Output of a DFT surrogate for real and hypothetical materials (not calculations)

Crystal	Symmetry	Case	Functional	Remark	Result
(311) ErAu2 surface	Fd-3m, cubic	-	ML-r2SCAN	-	work function Φ 3.83 eV
junction between PbTiO3 and Bi0.5Y0.5ScO3, pseudomorphic on PrScO3(001)	-	-	an ML model of a dielectric-dependent hybrid with spin–orbit coupling	this method failed a lab check	valence band offset of PbTiO3 with respect to Y0.5Bi0.5ScO3 0.27 eV
FeS2	Pnnm, orthorhombic	-	ML-r2SCAN	-	predicted bandgap 1.16 eV
Co2Rh9Zn	P4/mmm	-	ML-r2SCAN	-	elastic shear modulus 114 GPa
Ba2HfO4	P21/c	Ba migration by the vacancy mechanism, charge: 2, path: the easiest	ML-r2SCAN on a learned potential's paths	-	diffusion energy barrier 1.51 eV
(101) Hf2V2C3 surface	C2/m, monoclinic	-	an ML model of the study of adsorption in HSE06+D4 (starting from r2SCAN's structures)	-	ΔE_ads of H (HSE06-D4) -1.20 eV
Zr (0001)/monolayer phosphorene	-	-	ML-r2SCAN+rVV10	-	unrelaxed work of separation W_sep 5.20 J m⁻²
Fr8Al3Au9Se16	R-3	-	ML-PBEsol	-	predicted bandgap 1.31 eV
crystalline MoZrC2 on amorphous HfO2	-	-	ML-r2SCAN	a learned potential made the glass	unrelaxed work of separation 1.73 J m⁻²
pyrite-type PdAs2 (110)/tetragonal Ti3Ge (110)	-	-	ML-r2SCAN+rVV10	this method failed a lab check	work of interfacial separation 3.08 J m⁻²
Mg2Ga2Se5 homobilayer	-	-	ML-r2SCAN+rVV10	this method failed a lab check	interlayer separation energy 0.250 J m⁻²
Ti4BO	I-4m2, tetragonal	-	ML-r2SCAN	-	ρ(300 K) 49 micro-ohm cm
junction between GaAs and Ge0.375Si0.625, pseudomorphic on CdSe(110)	-	-	ML-HSE06 with spin–orbit coupling	this method failed a lab check	conduction band offset of Si0.625Ge0.375 with respect to GaAs -0.02 eV
Pb2CdUO6	P21/c, monoclinic	-	ML-r2SCAN	-	low-frequency dielectric constant 37.0
(021) Y3Pd surface	Pnma, orthorhombic	-	ML-r2SCAN	-	surface formation energy 1.13 J m⁻²
BiAl2S4	P4/nnc, tetragonal	Cl_S	ML-r2SCAN with HSE06 band edges	further charges may be stable	E(+/0) - E_VBM 2.48 eV